Crystal  Space group  Functional  E_surf [J/m2]
La4Ge7(310) surface  C2221  ML-r²SCAN  0.77
MgMnFeCo4Al(103) surface  P4/mmm  ML-r²SCAN  2.19
Nb5MgPb3(10-11) surface  P63/mcm  ML-r²SCAN  1.42
Lu12Hf6FeCo3C17(103) surface  I4/mmm  ML-r²SCAN  1.95